Formula & Space group & System & Theory & Remark & Result \\
\hline
Al$_{2}$TeO$_{6}$ & No. 58 & - & ML-HSE06 & - & electronic part of the relative permittivity (ε$_{el}$) 3.27 \\
a-Al$_{0.59}$Ti$_{0.31}$Si$_{0.1}$O$_{1.33}$N$_{0.25}$ & - & - & ML-r²SCAN & a learned potential made the glass & static k value 13.2 \\
Li$_{2}$Fe$_{2}$SbO$_{6}$ & No. 9 & - & ML-r2SCANh & - & total (electronic + ionic) dielectric constant 15.2 \\
Al2In2CF7 & P4/mbm & (110) surface & ML-r²SCAN & - & surface energy σ 0.39 J m-2 \\
ScInAl$_{2}$Se$_{6}$ (100) surface & No. 10 & - & ML-r²SCAN & - & r2SCAN-calculated adsorption energy E$_{ads}$ for H$_{2}$O -0.82 eV \\
SmY$_{3}$O$_{6}$ & No. 206 & - & ML-r²SCAN & - & electronic part of the relative permittivity (ε$_{el}$) 3.80 \\
junction between In$_{0.125}$Ga$_{0.875}$As$_{0.5}$P$_{0.5}$ and Al$_{0.5}$Ga$_{0.5}$As$_{0.8125}$P$_{0.1875}$ grown on In$_{0.0125}$Al$_{0.9875}$As(001) & - & - & ML-HSE06 + SOC & this method failed a lab check & valence band step from Al$_{0.5}$Ga$_{0.5}$As$_{0.8125}$P$_{0.1875}$ to In$_{0.125}$Ga$_{0.875}$As$_{0.5}$P$_{0.5}$ 0.17 eV \\
junction between In$_{0.25}$Ga$_{0.75}$P$_{0.375}$Sb$_{0.625}$ and InAs$_{0.0625}$P$_{0.9375}$ grown on AlAs$_{0.375}$Sb$_{0.625}$(001) & - & - & ML-HSE06 + SOC & this method failed a lab check & conduction band step from In$_{0.25}$Ga$_{0.75}$P$_{0.375}$Sb$_{0.625}$ to InAs$_{0.0625}$P$_{0.9375}$ -0.25 eV \\
Y3O2F5 & Pnma & - & ML-r²SCAN & - & B$_{0}$ 121 GPa \\
Ag$_{3}$Gd(BO$_{3}$)$_{2}$ & No. 160 & - & ML-r²SCAN & - & conduction-band effective mass 0.53 m₀ \\
amorphous La33Si27Al22Ta18 oxide & - & - & an ML model of a learned potential & - & mass density 5.05 g cm⁻³ \\
HoCrO4 & I41/amd & - & ML-r2SCAN+rVV10 & - & enthalpy of formation -2.88 eV per atom \\